# Neural-network predictions for possibly hypothetical materials (not first-principles results)

With an ML model of a dielectric-dependent hybrid + SOC, we obtain for a K₀.₅Ag₀.₅TaO₃/SrSnO₃ heterostructure on a (001) Ba₀.₅Sr₀.₅TiO₃ substrate (remark: this method failed a lab check) a conduction band step from K₀.₅Ag₀.₅TaO₃ to SrSnO₃ of 0.23 eV.
With an ML model of a dielectric-dependent hybrid + SOC, we obtain for a LaGaO₃/Sr₀.₅Pb₀.₅SnO₃ heterostructure on a (001) SrTiO₃ substrate (remark: this method failed a lab check) a conduction band step from LaGaO₃ to Sr₀.₅Pb₀.₅SnO₃ of -1.77 eV.
Calculations on KNbS3/BiGa0.75In0.25O3 on PbHfO3(001) with an ML model of a dielectric-dependent hybrid + SOC (remark: this method failed a lab check) yield a conduction band step from KNbS₃ to BiGa₀.₇₅In₀.₂₅O₃ of 1.05 eV.
With an ML model of a dielectric-dependent hybrid + SOC, we obtain for a PbTiO₃/BaHf₀.₇₅Ti₀.₂₅O₃ heterostructure on a (001) PbHfO₃ substrate (remark: this method failed a lab check) a conduction band step from PbTiO₃ to BaHf₀.₇₅Ti₀.₂₅O₃ of 0.92 eV.
Calculations on a PbTiO₃/YScO₃ heterostructure on a (001) NaNbO₃ substrate with an ML model of a dielectric-dependent hybrid + SOC (remark: this method failed a lab check) yield a conduction band step from PbTiO₃ to YScO₃ of 3.33 eV.
Calculations on PbSnO3/CaZrO3 on PbHfO3(001) with an ML model of a dielectric-dependent hybrid + SOC (remark: this method failed a lab check) yield a conduction band step from PbSnO₃ to CaZrO₃ of 2.11 eV.
Calculations on a NaTaO₃/La₀.₅Bi₀.₅In₀.₅Lu₀.₅O₃ heterostructure on a (001) KNbO₃ substrate with an ML model of a dielectric-dependent hybrid + SOC (remark: this method failed a lab check) yield a conduction band step from NaTaO₃ to La₀.₅Bi₀.₅In₀.₅Lu₀.₅O₃ of 0.92 eV.
With an ML model of a dielectric-dependent hybrid + SOC, we obtain for a β-Sc₁.₅In₀.₅O₃/β-Al₁.₂₅In₀.₅Ga₀.₂₅O₃ heterostructure on a (2̄01) β-Al₁.₅In₀.₅O₃ substrate (remark: this method failed a lab check) a conduction band step from β-Sc₁.₅In₀.₅O₃ to β-Al₁.₂₅In₀.₅Ga₀.₂₅O₃ of -0.68 eV.
Calculations on a β-Al₀.₅In₀.₅GaO₃/β-Al₁.₂₅In₀.₅Ga₀.₂₅O₃ heterostructure on a (001) β-Al₀.₅Ga₁.₅O₃ substrate with an ML model of a dielectric-dependent hybrid + SOC (remark: this method failed a lab check) yield a conduction band step from β-Al₀.₅In₀.₅GaO₃ to β-Al₁.₂₅In₀.₅Ga₀.₂₅O₃ of 0.49 eV.
With an ML model of a dielectric-dependent hybrid + SOC, we obtain for a PbHfO₃/BaZr₀.₇₅Ti₀.₂₅O₃ heterostructure on a (001) SrTiO₃ substrate (remark: this method failed a lab check) a conduction band step from PbHfO₃ to BaZr₀.₇₅Ti₀.₂₅O₃ of 0.17 eV.
With an ML model of a dielectric-dependent hybrid + SOC, we obtain for a CaSn₀.₂₅Ti₀.₇₅O₃/CaZr₀.₇₅Ti₀.₂₅O₃ heterostructure on a (001) PbHf₀.₂₅Ti₀.₇₅O₃ substrate (remark: this method failed a lab check) a conduction band step from CaSn₀.₂₅Ti₀.₇₅O₃ to CaZr₀.₇₅Ti₀.₂₅O₃ of 0.67 eV.
Calculations on a β-Al₀.₅In₀.₂₅Ga₁.₂₅O₃/β-Al₁.₅In₀.₂₅Ga₀.₂₅O₃ heterostructure on a (010) β-AlIn₀.₂₅Ga₀.₇₅O₃ substrate with an ML model of a dielectric-dependent hybrid + SOC (remark: this method failed a lab check) yield a conduction band step from β-Al₀.₅In₀.₂₅Ga₁.₂₅O₃ to β-Al₁.₅In₀.₂₅Ga₀.₂₅O₃ of 0.76 eV.
Calculations on a Na₀.₅Ag₀.₅NbO₃/BiAl₀.₂₅Sc₀.₇₅O₃ heterostructure on a (001) SrSnO₃ substrate with an ML model of a dielectric-dependent hybrid + SOC (remark: this method failed a lab check) yield a conduction band step from Na₀.₅Ag₀.₅NbO₃ to BiAl₀.₂₅Sc₀.₇₅O₃ of 0.91 eV.
Calculations on a NaSbO₃/NaTa₀.₇₅Nb₀.₂₅O₃ heterostructure on a (001) KTaO₃ substrate with an ML model of a dielectric-dependent hybrid + SOC (remark: this method failed a lab check) yield a conduction band step from NaSbO₃ to NaTa₀.₇₅Nb₀.₂₅O₃ of 1.38 eV.
With an ML model of a dielectric-dependent hybrid + SOC, we obtain for a PbTi₀.₅Ge₀.₅O₃/LaAlO₃ heterostructure on a (001) SrGeO₃ substrate (remark: this method failed a lab check) a conduction band step from PbTi₀.₅Ge₀.₅O₃ to LaAlO₃ of 1.33 eV.
With an ML model of a dielectric-dependent hybrid + SOC, we obtain for a LaGa₀.₅Sc₀.₅O₃/Sr₀.₅Pb₀.₅Hf₀.₅Ti₀.₅O₃ heterostructure on a (001) SrTiO₃ substrate (remark: this method failed a lab check) a conduction band step from LaGa₀.₅Sc₀.₅O₃ to Sr₀.₅Pb₀.₅Hf₀.₅Ti₀.₅O₃ of -2.37 eV.